Machine-learning estimates, not calculations

1. ZnTe (space group F-43m), nearest-neighbor pair of sulfur replacing a tellurium atom and gallium at a zinc site: ML-estimated HSE06 (remark: shallow levels aren't counted) E_C − ε(+1/-1) 0.28 eV
2. TiO2 (space group I41/amd), interstitial Sb atom in the +3 charge state, anatase: surrogate r2SCAN hopping barrier for long-range diffusion 1.49 eV
3. alpha-Ge, P_Ge substitution next to interstitial Cl: ML-HSE06 binding energy of the complex formed via P_Ge(+1) + Cl_i(0) → P_Ge–Cl_i(+1) 0.31 eV
4. 2H-MoS2, 1NN complex of substitutional Re on the Mo site with a single Ge atom replacing Mo: surrogate HSE06 binding energy evaluated at the valence band's top 0.09 eV
5. 4H-SiC, nearest-neighbor pair of interstitial hydrogen and a germanium atom occupying a silicon site: ML-estimated HSE06 fixed-charge binding energy for Ge_Si(0) + H_i(-1) → Ge_Si–H_i(-1) -0.02 eV
6. monoclinic ZrO2, nearest-neighbour pair of the Zr monovacancy and a single Be atom replacing Zr: ML-estimated HSE06 (remark: shallow levels aren't counted) depth of the -2/-4 level below the CBM 2.99 eV
7. YOF, Te_int in charge state +2, rhombohedral: estimated r2SCAN migration barrier 1.58 eV
8. TaN, Hf_N-V_N pair, WC-type: surrogate r2SCAN migration barrier 4.61 eV
9. bixbyite Y2O3, As substituting for O with P at a site normally held by O as its nearest neighbour: estimated HSE06 binding energy (positive if they attract) (As_O(0) + P_O(0) → As_O–P_O(0)) 1.95 eV
10. CuAu-I ordered InGaAs2, Cu_In-Fe_In pair, an ordered alloy: surrogate HSE06 binding energy with pair and constituents neutral 0.15 eV
11. wurtzite AlN, one Li atom in place of a host Al atom with one C atom in an interstitial position as its nearest neighbour: surrogate HSE06 (remark: shallow levels aren't counted) transition level above valence band (-1/-2) 3.74 eV
12. h-BN (space group P63/mmc), Cl on N's site next to Mg on B's site: ML-predicted HSE06 binding energy of the pair in charge state -1 1.59 eV
13. α-Al2O3, P occupying one Al site and the Ga-on-Al substitution side by side: estimated HSE06 binding energy (positive if they attract) (Fermi level at mid-gap) 0.07 eV
14. Hf0.5Zr0.5O2 in hafnia's polar orthorhombic form, with Hf and Zr in alternate (001) planes, Ta_Zr substitution paired with Y in place of one Hf atom: ML-predicted HSE06 (remark: shallow levels aren't counted) location of ε(+1/0) above the valence band edge 0.45 eV
15. monoclinic Ga2O3, extra, interstitial Fe atom beside an extra, interstitial Cl atom: surrogate HSE06 binding energy for all-neutral constituents 0.95 eV
16. low quartz (SiO2), extra F atom between lattice sites next to a vacancy on the Si sublattice: estimated HSE06 stabilization energy of the pair in v_Si(0) + F_i(0) → v_Si–F_i(0) 2.23 eV
17. zircon, ZrSiO4, F on O's site next to F on O's site: ML-predicted HSE06 (remark: shallow levels aren't counted) transition level for 0/-2 relative to the VBM 5.97 eV
18. ZnS (space group F-43m), Pt(i) in charge state 0, zinc-blende: ML-r2SCAN diffusion barrier 0.83 eV
19. 2H-WSe2, nearest-neighbour configuration of N substituting for Se and the Zn-on-W substitution: ML-HSE06 binding energy (positive if they attract) (Fermi level at mid-gap) -0.26 eV
20. hafnon (HfSiO4), Ta substituting for Si paired with a F_i interstitial: ML-estimated HSE06 binding energy (positive if they attract) (Ta_Si(+1) + F_i(-1) → Ta_Si–F_i(0)) 1.11 eV
21. hexagonal La2O3, Si on La's site next to interstitial N: estimated HSE06 (remark: shallow levels aren't counted) +3/+2 charge-state transition energy above the VBM 2.06 eV
22. zinc-blende CdTe (space group F-43m), Ga on Cd's site next to interstitial O: ML-estimated HSE06 binding energy (positive if they attract) (between neutral defects) 0.2 eV
23. wurtzite BeO, interstitial Ti atom in the 0 charge state: estimated r2SCAN migration enthalpy 1.14 eV
24. zinc-blende GaAs, Al on Ga's site next to O on As's site: ML-predicted HSE06 binding energy for all-neutral constituents 0.45 eV